BaTiO₃(100) (Amm2) on CuInSe₂(101) (I4̄2d) by ML-r²SCAN+rVV10 with HSE06 band edges -> valence offset (film less substrate) -2.21 eV
RbTbSe₂(101̄1) (R3̄m) on HfO₂(100) (Pca2₁) by ML-r²SCAN+rVV10 with HSE06 band edges (remark: 4f levels left out) -> valence offset (film less substrate) 3.12 eV
HfSiO₄(100) (I4₁/amd) on CdF₂(111) (Fm3̄m) by ML-r²SCAN+rVV10 with HSE06 band edges -> valence offset (film less substrate) 1.10 eV
SrTe(100) (Fm3̄m) on Na₂S(110) (Fm3̄m) by ML-r²SCAN+rVV10 with HSE06 band edges -> valence offset (film less substrate) 1.28 eV